Crystal & Symmetry & System & Functional & Surface energy [J/m²] \\
\hline
(11-22) Sc2InNi3 surface & P63/mmc, no. 194 & - & ML-DFT-r2SCAN & 1.60 \\
ScNbC2 & I41/amd & (001) surface & ML-DFT-r2SCAN & 1.55 \\
(101) Ti2Fe3CuSb8 surface & P42/mmc, no. 131 & - & ML-DFT-r2SCAN & 0.70 \\
(121) Mn5Rh6Zn surface & Immm, no. 71 & - & ML-DFT-r2SCAN & 2.17 \\
(0001) Mn6GaO12 surface & R-3, no. 148 & - & ML-DFT-r2SCAN & 0.79 \\
(100) Ru2Be2Ga surface & P4/mbm, no. 127 & - & ML-DFT-r2SCAN & 2.27 \\
(100) Ce9Y6Si10Ir10 surface & Pbcm, no. 57 & - & ML-DFT-r2SCAN & 1.37 \\
(110) TiNbB surface & Cmcm, no. 63 & - & ML-DFT-r2SCAN & 2.89 \\
I3O & P21/m & (100) surface & ML-DFT-r2SCAN & 0.08 \\
(0001) Pa(SO4)3 surface & P63/m, no. 176 & - & ML-r2SCAN+rVV10 & 0.25 \\
SrCu3Ru4O12 & Im-3 & (110) surface & ML-DFT-r2SCAN & 1.49 \\
CaRu2Si2 & I4/mmm & (001) surface & ML-DFT-r2SCAN & 1.31 \\